These calculated values have been blurred a little, so none is exact.

For reference, the approximate r2SCAN+rVV10 unrelaxed work of separation for the Au(100)/TiS3 monolayer contact is 0.91 J/m².
As for the ZrSiTe/InSe monolayer contact, the unrelaxed work of separation with approximate r2SCAN+rVV10 comes out at 0.09 J/m².
Entry for the Cr(110)/MoSSe monolayer (S side down) contact: approximate r2SCAN+rVV10 unrelaxed work of separation = about 1.81 J/m².
When the Ti(10-11)/WSe2 monolayer contact is treated with approximate r2SCAN+rVV10, the unrelaxed work of separation is about 1.93 J/m².
In the case of a film of LuTa on amorphous SiO2 (remark: a learned potential made the glass), the unrelaxed work of separation from approximate r2SCAN meta-GGA is 2.43 J/m².
The value we adopt for the approximate r2SCAN meta-GGA unrelaxed work of separation of crystalline Tc3Mo on amorphous Al2O3 with 7 O/nm² between them (remark: a learned potential made the glass) is 2.16 J/m².
The approximate r2SCAN+rVV10 result for the unrelaxed work of separation of the Pb(111)/HfS2 monolayer contact is about 0.7 J/m².
The approximate r2SCAN meta-GGA data give the unrelaxed work of separation for a film of NiPt on amorphous SiO2 (remark: a learned potential made the glass) as 0.3 J/m².
When the Cu(111)/WS2 monolayer contact is treated with approximate r2SCAN+rVV10, the unrelaxed work of separation is 0.86 J/m².
The approximate r2SCAN meta-GGA result for the unrelaxed work of separation of TaW on amorphous HfO2 (remark: a learned potential made the glass) is about 3.61 J/m².
